Calculated results with some random noise added

monoclinic ZrO2, complex of Cl substituting for O and Ge at a Zr site
functional: approximate HSE06
charge-conserving binding energy for Cl_O(+1) + Ge_Zr(0) → Cl_O–Ge_Zr(+1): 0.79 eV

beta-Ga2O3 [C2/m], complex of calcium replacing a gallium atom and a H_i interstitial
functional: approximate HSE06
binding energy (positive if they attract) (Ca_Ga(0) + H_i(+1) → Ca_Ga–H_i(+1)): 0.1 eV

monoclinic HfO2 [P21/c], Sr_Hf-Cu_i complex
functional: approximate HSE06
binding energy (positive if they attract) (Fermi level at mid-gap): 0.69 eV

3C-SiC, complex of one B atom in place of a host C atom and Al substituting for Si at nearest-neighbour separation
functional: approximate HSE06
remark: Al_Si(0) may not be converged
binding energy (positive if they attract) (between neutral defects): 0.94 eV

2H-MoS2, H_i defect paired with W on the Mo sublattice at nearest-neighbour distance
functional: approximate HSE06
binding energy (positive if they attract) (Fermi level at the conduction band's bottom): -0.26 eV

zinc-blende SiGe, nearest-neighbor pair of an O interstitial and C on the Si site, an ordered alloy
functional: approximate HSE06
remark: C_Si–O_i(0) can rearrange into a lower defect; C_Si(0) can rearrange into a lower defect
stabilization energy of the pair in C_Si(0) + O_i(0) → C_Si–O_i(0): 0.94 eV

cubic BN, C_B-V_B pair
functional: approximate HSE06
binding energy of the 0 complex: 1.3 eV

silicon, nearest-neighbour pair of the Ga_Si substitutional defect and the Si vacancy
functional: approximate HSE06
binding energy of the +1 complex: 1.69 eV

α-Al2O3, substitutional C on the O site paired with one C atom in place of a host O atom at nearest-neighbour distance
functional: approximate HSE06
remark: a level of C_O–C_O may be missing
binding energy (positive if they attract) (C_O(-1) + C_O(0) → C_O–C_O(-1)): 2.71 eV

zinc-blende GaAs, Mg_Ga-Zn_Ga complex
functional: approximate HSE06
remark: Mg_Ga–Zn_Ga(-1) may not be converged
binding energy, neutral complex from neutral partners: -0.43 eV

wurtzite AlN, substitutional carbon on the nitrogen sublattice next to magnesium on the aluminum site
functional: approximate HSE06
charge-neutral pair binding energy: 0.95 eV

wurtzite ZnO, complex of F replacing an O atom and Sn on the Zn site
functional: approximate HSE06
binding energy (positive if they attract) (F_O(+1) + Sn_Zn(+1) + e⁻ → F_O–Sn_Zn(+1)): 0.95 eV